Properties predicted by machine learning for real and hypothetical materials (not simulated directly)

tetragonal Y8Mg9In4CoRh2 (I-4m2); ML-DFT-r2SCAN; reflectance (450 nm) 53.1 %